Machine-learning estimates, not calculations

ML-estimated r2SCAN+rVV10 predicts that KLaS2(10-14) (R-3m) deposited on Ge(100) (Fd-3m) has a work of separation of 0.73 J/m². ML-estimated r2SCAN+rVV10 gives WTe2(001) (Pmn21) deposited on Zr2InN(0001) (P63/mmc) a work of separation of 1.57 J/m². ML-estimated r2SCAN+rVV10 predicts that VB(111) (Cmcm) deposited on LaVO4(010) (P21/c) (remark: this method failed a lab check: work of separation) has a work of separation of 1.16 J/m². ML-estimated r2SCAN+rVV10 gives P63/mcm Sc5Si3(0001) on Cmc21 Rb2Se3(110) (remark: this method failed a lab check: work of separation) a work of separation of 2.89 J/m². ML-estimated r2SCAN+rVV10 predicts that Ir(100) (Fm-3m) deposited on HgCdTe2(100) (P-4m2) [zincblende (110)] (remark: this method failed a lab check: work of separation) has a work of separation of 2.36 J/m². ML-estimated r2SCAN+rVV10 predicts that Ta2B(101) with a Tl(0001) overlayer (remark: this method has passed no lab check, and failed one on pairs that react) has a work of separation of 2.11 J/m². ML-estimated r2SCAN+rVV10 predicts that MoB2(01-12) (R-3m) deposited on SrCN2(01-12) (R-3m) (remark: this method failed a lab check: work of separation) has a work of separation of 1.17 J/m². ML-estimated r2SCAN+rVV10 predicts that Fe3Al2Si4(001) (Cmcm) deposited on Pb(110) (Fm-3m) has a work of separation of 1.75 J/m². ML-estimated r2SCAN+rVV10 predicts that YSe(100) (Fm-3m) deposited on CuAl(001) (C2/m) has a work of separation of 1.71 J/m². ML-estimated r2SCAN+rVV10 gives YF3(101) (Pnma) deposited on InSe(0001) (P63/mmc) a work of separation of 0.29 J/m². ML-estimated r2SCAN+rVV10 gives Pt-terminated PtCoO2(0001) with a Rh(001) overlayer (remark: this method has passed no lab check, and failed one on pairs that react) a work of separation of 5.55 J/m². ML-estimated r2SCAN+rVV10 predicts that NiAl(110) (Pm-3m) deposited on Nb(100) (Im-3m) has a work of separation of 3.47 J/m².